Machine-learning estimates, not calculations

P-4m2 Si3Ge(110) [diamond structure (100)] on Pnma CaTiO3(010) / surrogate r2SCAN+rVV10 / work of separation per unit area 1.72 J m-2
Pm$\bar{3}$n Nb$_{3}$Pt (110)/Pm$\bar{3}$m FeNi$_{3}$ (100) / surrogate r2SCAN+rVV10 / work of separation per unit area 4.86 J m-2
P6$_{3}$/mmc Ti (0001)/Cmcm YGe (001) / surrogate r2SCAN+rVV10 / work of separation per unit area 2.76 J m-2
Fm$\bar{3}$m ZrC (100)/P6$_{3}$/mmc C (0001) / surrogate r2SCAN+rVV10 / work of separation per unit area 0.42 J m-2
Sr (111)–Si-terminated Ti$_{3}$SiC$_{2}$ (0001) interface / surrogate r2SCAN+rVV10 (remark: this method has passed no lab check, and failed one on pairs that react) / interface separation energy 2.26 J m-2
P$\bar{6}$m2 NbN (10$\bar{1}$2)/P6$_{3}$mc MoN (10$\bar{1}$0) / surrogate r2SCAN+rVV10 / work of separation per unit area 4.96 J m-2
P6$_{3}$/mmc Ti$_{2}$AlN (0001)/Pnma NiGe (011) / surrogate r2SCAN+rVV10 / work of separation per unit area 3.8 J m-2
Fd$\bar{3}$m Bi$_{2}$Ir$_{2}$O$_{7}$ (100)/Fd$\bar{3}$m LaNi$_{2}$ (100) / surrogate r2SCAN+rVV10 / work of separation per unit area 4.87 J m-2
P4$_{2}$/mnm Ti$_{2}$N (110)/P2$_{1}$3 PtAl (111) / surrogate r2SCAN+rVV10 / work of separation per unit area 4.91 J m-2
Fm-3m Ir(111) on P63/mmc Ta2GaC(0001) / surrogate r2SCAN+rVV10 / work of separation per unit area 6.49 J m-2
F-43m CdS(111)A on P63/mmc WS2(0001) / surrogate r2SCAN+rVV10 / work of separation per unit area 0.33 J m-2
I$\bar{4}$ Zr$_{3}$Te (110)/Pnma Ni$_{3}$B (010) / surrogate r2SCAN+rVV10 / work of separation per unit area 5.26 J m-2